ML-r2SCAN predicts that CaIn2MgSb2 (P-4m2, tetragonal) has an estimated energy band gap of 0.00 eV. ML-r2SCAN predicts that ThPt2Ge2 (P4/nmm) has a shear elastic modulus of 45.6 GPa. ML-r2SCAN with HSE06 band edges gives a substitutional N impurity at the O site (NO) in Ba3Mo2O9 (R-3m, rhombohedral) (remark: further charges may be stable) a trap level E_t − E_v (0/1-) of 1.84 eV. ML-r2SCAN+rVV10 gives a neutral Cu vacancy (VCu) in Bi4CuGd3Th2 (Pmm2, orthorhombic) (Cu-rich regime) an energy of formation of 0.49 eV.